# Predictions of a model fitted to DFT for possibly hypothetical materials

Task: estimate the ML-HSE06 hybrid DFT result for V(Zn) in monoclinic Rb9Ta3Zn2TeO13 in C2/c, #15 (remark: further charges may be stable).
Answer: transition level above valence band (+1/0) 0.6 eV

Task: estimate the ML-HSE06 hybrid DFT result for C(O) in orthorhombic KTl2CuO2 in Pnnm, #58 (remark: further charges may be stable).
Answer: transition level above valence band (+1/0) 0.9 eV

Q: What does ML-r²SCAN with HSE06 band edges give for Cr(Mg) in orthorhombic MgSe2O5 in Pbcn, #60 (remark: further charges may be stable)?
A: The transition level above valence band (+1/0) is 2.8 eV.

Task: estimate the ML-r²SCAN with HSE06 band edges result for F(O) in triclinic Sc2O3 in P-1, #2 (remark: further charges may be stable).
Answer: transition level above valence band (+1/0) 5.0 eV

Q: What does ML-HSE06 hybrid DFT give for Al(Zn) in tetragonal Ag2ZnGeS4 in I-4, #82 (remark: further charges may be stable)?
A: The transition level above valence band (+1/0) is 2.1 eV.

Task: estimate the ML-r²SCAN with HSE06 band edges result for Ga(Ca) in tetragonal CaGa2O4 in P4122, #91 (remark: further charges may be stable).
Answer: transition level above valence band (+1/0) 4.3 eV

Q: What does ML-HSE06 hybrid DFT give for Cu(i) in orthorhombic LaCu3O6 in Pbcn, #60 (remark: further charges may be stable)?
A: The transition level above valence band (+1/0) is 1.7 eV.

Task: estimate the ML-HSE06 hybrid DFT result for P(Si) in hexagonal Bi2Si3O9 in P63/m, #176 (remark: further charges may be stable).
Answer: transition level above valence band (+1/0) 4.2 eV

Task: estimate the ML-HSE06 hybrid DFT result for interstitial O in Y3Al5O12 in Ia-3d (remark: further charges may be stable).
Answer: transition level above valence band (+1/0) 1.0 eV

Q: What does ML-DD-RSH-CAM give for H(i) in monoclinic K2NdP2S7 in P21/c, #14 (remark: further charges may be stable; 4f levels left out)?
A: The transition level above valence band (+1/0) is 2.6 eV.

Q: What does ML-HSE06 hybrid DFT give for Zr(Sm) in tetragonal PbSm2MnO5 in P4/mbm, #127 (remark: further charges may be stable; 4f levels left out)?
A: The transition level above valence band (+1/0) is 2.5 eV.

Q: What does ML-DD-RSH-CAM give for Ru(V) in orthorhombic InVO4 (remark: further charges may be stable)?
A: The transition level above valence band (+1/0) is 3.4 eV.

Task: estimate the ML-r²SCAN with HSE06 band edges result for Zr(Ho) in orthorhombic HoCuS2 in Pnma, #62 (remark: further charges may be stable; 4f levels left out).
Answer: transition level above valence band (+1/0) 1.8 eV

Task: estimate the ML-DD-RSH-CAM result for O vacancy in BaSr3Ga4Pb8O16F4 in I4/mcm (remark: further charges may be stable).
Answer: transition level above valence band (+1/0) 2.6 eV

Q: What does ML-HSE06 hybrid DFT give for interstitial H in Pb4ZrTi3O12 in I4mm (remark: further charges may be stable)?
A: The transition level above valence band (+1/0) is 3.0 eV.

Task: estimate the ML-DD-RSH-CAM result for Br(Se) in monoclinic MgBeSeS in Cm, #8 (remark: further charges may be stable).
Answer: transition level above valence band (+1/0) 4.2 eV